Calculated results with some random noise added

crystal	space group	case	method	remark	result
α-quartz GeO2	P3121	O vacancy next to substitutional Hf on the Ge site	approximate HSE06	-	E_b (neutral pair from neutral constituents, isolated defects minus complex) -0.73 eV
bixbyite In2O3	-	substitutional Ti on the In site next to substitutional N on the O site	approximate HSE06	N_O–Ti_In(+5) may not be converged	E_b ((N_O-Ti_In)^{+5} formed from N_O^{+4} + Ti_In^{+1}, isolated defects minus complex) -1.06 eV
sapphire (Al2O3)	-	substitutional Zr on the Al site next to substitutional C on the Al site	approximate HSE06	C_Al–Zr_Al(0) has rearranged away from the named sites	E_b ((C_Al-Zr_Al)^{0} formed from C_Al^{-1} + Zr_Al^{+1}, isolated defects minus complex) 2.06 eV
2H-MoS2	-	S vacancy next to substitutional Cl on the S site	approximate HSE06	-	E_b (E_F at the CBM, isolated defects minus complex) 1.06 eV
InGaZnO4	P2/m	substitutional W on the In site next to substitutional N on the O site, an ordered alloy	approximate HSE06	N_O–W_In(+7) has rearranged away from the named sites; N_O–W_In(+7) may not be converged; N_O(+4) may not be converged; W_In(+3) may not be converged	E_b ((N_O-W_In)^{+7} formed from N_O^{+4} + W_In^{+3}, isolated defects minus complex) -2.41 eV
monoclinic HfO2	P21/c	Ba on Hf's site next to Nb on Hf's site	approximate HSE06	-	E_b ((Ba_Hf-Nb_Hf)^{-1} formed from Ba_Hf^{-2} + Nb_Hf^{+1}, isolated defects minus complex) 0.32 eV
GaN	-	N vacancy next to substitutional In on the Ga site	approximate HSE06	-	E_b ((In_Ga-V_N)^{0} formed from In_Ga^{0} + V_N^{0}, isolated defects minus complex) 0.82 eV
4H-SiC	-	substitutional S on the C site next to substitutional N on the C site	approximate HSE06	-	E_b (E_F at midgap, isolated defects minus complex) -0.69 eV
low quartz (SiO2)	-	substitutional Zr on the Si site next to substitutional Ga on the Si site	approximate HSE06	-	E_b (neutral pair from neutral constituents, isolated defects minus complex) 0.38 eV
ordered Hf0.5Zr0.5O2	Pc	substitutional Mg on the Hf site next to substitutional La on the Zr site, an ordered alloy	approximate HSE06	-	E_b ((La_Zr-Mg_Hf)^{-3} formed from La_Zr^{-1} + Mg_Hf^{-2}, isolated defects minus complex) -0.08 eV
C-type Y2O3	-	substitutional F on the O site next to substitutional Al on the Y site	approximate HSE06	-	E_b ((Al_Y-F_O)^{-1} formed from Al_Y^{0} + F_O^{-1}, isolated defects minus complex) 0.64 eV